{"formula": "CuGaGe₅Ni₂₇Ti₆Y₂", "sg": "P6̄m2", "xc": "ML-r2SCAN, quasi-harmonic to first order", "mean linear thermal expansion at 300 K by r2SCAN [10⁻⁶/K]": 10.8}